Calculated results with some random noise added

compound & space group & case & functional & remark & result \\
\hline
HfZrO$_4$ & Pc, #7 & complex of aluminum incorporated on the zirconium sublattice and magnesium incorporated on the hafnium sublattice, long-range-ordered alloy & approximate DFT-HSE06 & the host may rearrange around Al_Zr–Mg_Hf(-1); Al_Zr–Mg_Hf can rearrange into a lower defect & transition level ε(3-/-) measured from the VBM 1.53 eV \\
diamond cubic Si & - & complex of gold on a lattice site and tellurium on a lattice site & approximate DFT-HSE06 & - & transition level ε(-/0) measured from the VBM 0.76 eV \\
HfO2 & Pca21 & F on O's site next to Ti on Hf's site & approximate DFT-HSE06 & - & transition level ε(-/0) measured from the VBM 5.2 eV \\
β-Ga$_2$O$_3$ & - & complex of titanium incorporated on the gallium sublattice and zirconium incorporated on the gallium sublattice & approximate DFT-HSE06 & - & transition level ε(+/2+) measured from the VBM 3.36 eV \\
MgO & Fm-3m, #225 & complex of titanium incorporated on the magnesium sublattice and an oxygen vacancy defect & approximate DFT-HSE06 & Ti_Mg–v_O(+4) may not be converged & transition level ε(3+/4+) measured from the VBM 1.16 eV \\
hexagonal BN & - & complex of a boron vacancy defect and interstitial hydrogen & approximate DFT-HSE06 & - & transition level ε(2-/-) measured from the VBM 2.98 eV \\
4H-SiC & P6$_3$mc, #186 & complex of interstitial nitrogen and interstitial nitrogen & approximate DFT-HSE06 & - & transition level ε(2-/0) measured from the VBM 3.14 eV \\
α-Al$_2$O$_3$ & R-3c, #167 & complex of hafnium incorporated on the aluminum sublattice and an oxygen self-interstitial & approximate DFT-HSE06 & - & transition level ε(+/2+) measured from the VBM 0.75 eV \\